Estimates only: a machine-learned model predicted what each named method would give, and no value below is a calculation or measurement. Some random noise has been added.

In estimated r2SCAN+rVV10, the film-substrate work of separation (including relaxation, with the impurity remaining on the surface where it is more stable) associated with a film of bismuth(0001) on matlockite-type bismuth oxychloride (001) with 7.4 atoms/nm² of Cl at the interface (remark: this method failed a lab check: a work of adhesion's change between two substrates) is 0.5 J/m^2.
At the estimated r2SCAN level, the relaxed interfacial work of separation for indium(101) on titanium disilicide (010) (C54 type) with Cl at 1/3 monolayer coverage trapped beneath the film (remark: not checked against measurements) is about 0.50 J/m^2.
The relaxed interfacial work of separation for the bismuth(0001)/fluorite-type nickel disilicide (110) stack with 7.3 Cl atoms per square nanometre between the layers (remark: not checked against measurements), according to estimated r2SCAN, is about 0.1 J/m^2.
The estimated r2SCAN result for the impurity-modified work of separation of the scandium(0001)/spinel-type magnesium aluminate (001) boundary decorated with 2.3e14 Cl atoms per square centimetre (remark: not checked against measurements) is 0.3 J/m^2.
